Output of a DFT surrogate for known or invented materials.

ML-r2SCAN+U run on Ni₇Ca₃Ba₃Cl₁₃F₁₃ (P2₁, no. 4) finished: electron effective mass = 26.4 m_e
ML-r2SCAN+U+rVV10 run on VCs₃F₇ (P4/mbm, no. 127) finished: electron effective mass = 25.6 m_e
ML-r2SCAN+rVV10 run on C₁₄H₁₀ClN₃O₃S (P-1, no. 2) finished: electron effective mass = 8.2 m_e
ML-r²SCAN run on Be₃LaNaH₁₀ (P1, no. 1) finished: electron effective mass = 1.55 m_e
ML-r²SCAN run on NaCa3RhO6 (R-3c) finished: electron effective mass = 7.9 m_e
ML-r2SCAN+U run on Cs3CrO3 (R-3) finished: electron effective mass = 2.41 m_e
ML-r2SCAN+rVV10 run on C₁₆H₃₂In₂N₄ (P-1, no. 2) finished: electron effective mass = 3.3 m_e
ML-r²SCAN run on Ca₁₂Si₃O₂₀H₄ (P4/n, no. 85) finished: electron effective mass = 0.58 m_e
ML-r2SCAN+rVV10 run on ZnSnSiO5 (Cmme) finished: electron effective mass = 0.37 m_e
ML-r2SCAN+rVV10 run on Rb₅Se₂I (I4/mcm, no. 140) finished: electron effective mass = 0.31 m_e
ML-r2SCAN+rVV10 run on RaS₃ (P-42₁m, no. 113) finished: electron effective mass = 0.76 m_e
ML-r2SCAN, over all directions run on Bi₈SnBaS₁₄ (P2₁/c, no. 14) finished: electron effective mass = 0.38 m_e
ML-r2SCAN+rVV10 run on Be₃HgO₄ (I-42m, no. 121) finished: electron effective mass = 0.41 m_e
ML-r2SCAN+rVV10 run on CaAs₂I₈ (P-1, no. 2) finished: electron effective mass = 1.03 m_e
ML-r²SCAN run on ZnKP₃O₉ (R3, no. 146) finished: electron effective mass = 0.52 m_e
ML-r²SCAN run on AlGaCa₂O₅ (Cmc2₁, no. 36) finished: electron effective mass = 0.42 m_e